Compound; Functional; Unrelaxed work of separation [J/m²]
single-layer BiOBr/Td-WTe₂; ML-r2SCAN+rVV10; 0.21
single-layer MoTe₂/Tl(101̄0); ML-r2SCAN+rVV10; 0.43
single-layer h-BN/TaC(100); ML-r2SCAN+rVV10; 0.42
single-layer MoSi₂N₄/Re(101̄0); ML-r2SCAN+rVV10; 0.53
monolayer WS2 on Sb(0001); ML-r2SCAN+rVV10; 0.25
single-layer HfSe₂/Cu(100); ML-r2SCAN+rVV10; 0.94
single-layer Bi₂Se₃/Nb(110); ML-r2SCAN+rVV10; 5.31
single-layer ZrSe₂/Tl(0001); ML-r2SCAN+rVV10; 0.62
single-layer SnO/Au(110); ML-r2SCAN+rVV10; 1.25
single-layer GaTe/CoSi₂(110); ML-r2SCAN+rVV10; 0.65
single-layer PdS₂/Rh(111); ML-r2SCAN+rVV10; 2.08
single-layer GaTe/Fe(110); ML-r2SCAN+rVV10; 1.20
single-layer WSSe (S side down)/Ta(111); ML-r2SCAN+rVV10; 2.24
single-layer antimonene/HfTe₂; ML-r2SCAN+rVV10; 0.22
single-layer phosphorene/Cu(110); ML-r2SCAN+rVV10; 1.67
single-layer WSi₂N₄/As(0001); ML-r2SCAN+rVV10; 0.27